# Machine-learning estimates for known or invented materials (not first-principles results)

C15H13F3O2Se in P-1 by ML-r2SCAN+rVV10 → hole effective mass 9 m₀
Ba4Mn4PdPtO12 in Pbca by ML-DFT-r2SCAN → hole effective mass 9 m₀
C14H8CuN4S2 in C2/c by ML-r2SCAN+rVV10 → hole effective mass 11 m₀
N13H12BrF3O2 in P2_1 by ML-r2SCAN+rVV10 → hole effective mass 17 m₀
Ca2SnGeN4 in I-4 by ML-DFT-r2SCAN → hole effective mass 1.5 m₀
CdMnSn2O6 in R3 by ML-DFT-r2SCAN → hole effective mass 7 m₀
C6H8NNaO5 in Ima2 by ML-r2SCAN+rVV10 → hole effective mass 5 m₀
CaAg3Nb11O30 in R3 by ML-DFT-r2SCAN → hole effective mass 10 m₀
Li5Fe3O8 in C2/m by ML-r2SCAN+U → hole effective mass 4 m₀
RbK2Mg2F7 in I4/mmm by ML-DFT-r2SCAN → hole effective mass 8 m₀
BaNd2CoS5 in I4/mcm by ML-DFT-r2SCAN → hole effective mass 1.7 m₀
In2GeI2 in P-3m1 by ML-r2SCAN+rVV10 → hole effective mass 0.5 m₀
Cu2NiSnS4 in C2 by ML-DFT-r2SCAN → hole effective mass 0.9 m₀
Sr3Ga3N5 in P-1 by ML-DFT-r2SCAN → hole effective mass 1.7 m₀
Ca4WN4Cl2 in P2_1/m by ML-r2SCAN+rVV10 → hole effective mass 3.1 m₀
Be2GaGeSiN5 in C222 by ML-DFT-r2SCAN → hole effective mass 1.1 m₀
HPuO5 in P-1 by ML-DFT-r2SCAN → hole effective mass 5 m₀
CsRbGeO3 in C2/m by ML-DFT-r2SCAN → hole effective mass 12 m₀
LaGeF7 in P21 by ML-DFT-r2SCAN → hole effective mass 18 m₀
SrBa2F8 in I422 by ML-DFT-r2SCAN → hole effective mass 8 m₀
C16H15BrN2OS2 in P-1 by ML-r2SCAN+rVV10 → hole effective mass 9 m₀
Tl2AgPaS4 in P2/m, carriers: holes by ML-HSE06 with spin-orbit coupling where it matters, averaged at 300 K → direction-averaged hole mass from HSE06 0.5 m₀
SrCoRhO6 in P1 by ML-r2SCAN+U → hole effective mass 7 m₀
Cd2ScVO6 in P-1 by ML-DFT-r2SCAN → hole effective mass 3.1 m₀
AmB4O8 in Cmc21 by ML-DFT-r2SCAN → hole effective mass 10 m₀
Ca2(O2)Br2 in C2/m by ML-r2SCAN+rVV10 → hole effective mass 2.0 m₀
Mg2Ge2As3P in C2 by ML-DFT-r2SCAN → hole effective mass 0.4 m₀
PO2Cl in Cmcm by ML-r2SCAN+rVV10 → hole effective mass 4 m₀
KDy(CO3)2 in C2/c by ML-DFT-r2SCAN → hole effective mass 4 m₀
K2CaYbSb2 in P-4m2 by ML-r2SCAN+rVV10 → hole effective mass 48 m₀
Y5O4Cl7 in C2 by ML-DFT-r2SCAN → hole effective mass 4 m₀
TiCuSi5AgGe2Te14 in P2 by ML-r2SCAN+rVV10 → hole effective mass 1.0 m₀